1. Y2Yb2C3 (space group R-3m), (0001) surface: ML-DFT-r2SCAN ionisation energy 2.80 eV
2. Cs2Sn2Se3 (space group P213), (210) surface: ML-r2SCAN+rVV10 ionisation energy 3.70 eV
3. In3CoO5 (space group P4/ncc), (100) surface: ML-r2SCAN+rVV10 ionisation energy 4.99 eV
4. Sr10UO13 (space group R-3m), (10-110) surface: ML-DFT-r2SCAN ionisation energy 3.62 eV